Surrogate-model predictions

cubic diamond (C), defect pair of a Co interstitial and substitutional S by ML-estimated HSE06 (remark: shallow levels aren't counted) => (+/2+) thermodynamic transition level above the valence band edge 1.52 eV
4H-SiC (P63mc), defect pair of Br replacing C and Be replacing Si by ML-predicted HSE06 (remark: shallow levels aren't counted) => (0/+) thermodynamic transition level above the valence band edge 2.6 eV
BN (F-43m), Nb on B's site next to Zn on B's site by estimated HSE06 (remark: shallow levels aren't counted) => acceptor ionization energy (−/0) 4.44 eV
monoclinic HfO2, defect pair of a vanadium interstitial and Ti replacing Hf by estimated HSE06 (remark: shallow levels aren't counted) => (2+/3+) thermodynamic transition level above the valence band edge 2.5 eV
CaF2 (Fm-3m), Hf on Ca's site next to a vacancy of F by ML-HSE06 (remark: shallow levels aren't counted) => acceptor ionization energy (−/0) 8.76 eV
monoclinic ZrO2 (P21/c), defect pair of W replacing Zr and N replacing O by surrogate HSE06 (remark: shallow levels aren't counted) => (6+/7+) thermodynamic transition level above the valence band edge 0.54 eV
α-quartz GeO2 (P3121), defect pair of a C interstitial and S replacing O by estimated HSE06 (remark: shallow levels aren't counted) => (2+/4+) thermodynamic transition level above the valence band edge 0.48 eV
wurtzite GaN (P63mc), N on Ga's site next to O on N's site by ML-HSE06 (remark: shallow levels aren't counted) => (0/+) thermodynamic transition level above the valence band edge 1.98 eV